{"formula": "Rb2KGaAs2", "sg": "Ibam", "case": "at 300 K", "xc": "ML-r²SCAN+rVV10", "frequency below which phonons contribute 90% of κ_L [1/cm]": 113}
{"formula": "Sr2SnO4 (strontium orthostannate)", "sg": "Imma", "case": "300 K", "xc": "ML-DFT-r2SCAN", "frequency below which phonons contribute 90% of κ_L [1/cm]": 167}
{"formula": "CuAlGeS4", "sg": "I-4", "case": "300 K", "xc": "ML-DFT-r2SCAN", "frequency below which phonons contribute 90% of κ_L [1/cm]": 76}
{"formula": "Sb2S3 (antimony trisulfide)", "sg": "P21/c", "case": "300 K", "xc": "ML-r²SCAN+rVV10", "frequency below which phonons contribute 90% of κ_L [1/cm]": 93}
{"formula": "C8H4PdN4NiS4", "sg": "P42/mmc", "case": "at 300 K", "xc": "ML-r²SCAN+rVV10", "frequency below which phonons contribute 90% of κ_L [1/cm]": 194}
{"formula": "Sr3CuAg2Ge2Te4S4", "sg": "P21/m", "case": "at 300 K", "xc": "ML-r²SCAN+rVV10", "frequency below which phonons contribute 90% of κ_L [1/cm]": 102}
{"formula": "LiTiO(VO4)", "sg": "Pnma", "case": "300 K", "xc": "ML-DFT-r2SCAN", "frequency below which phonons contribute 90% of κ_L [1/cm]": 372}
{"formula": "Zn3CaPdO6", "sg": "R-3c", "case": "300 K", "xc": "ML-DFT-r2SCAN", "frequency below which phonons contribute 90% of κ_L [1/cm]": 176}